Estimated by a model fitted to DFT

{"formula": "F-43m TiNiSn(110) on P4/nmm CaHBr(001)", "xc": "ML-r2SCAN+rVV10", "work of separation [J/m²]": 0.3}
{"formula": "NiSi2(110) (fluorite structure)–Co(0001) interface", "xc": "ML-r2SCAN+rVV10", "remark": "this method has passed no lab check, and failed one on pairs that react", "work of separation [J/m²]": 4.1}